# Machine-learning estimates for real and hypothetical materials (not calculations)

## K3TaSe3S (space group R3m)
ML-r2SCAN+rVV10 shifted to the HSE06 gap results
absorption coefficient at 589 nm from direct transitions: 0 per μm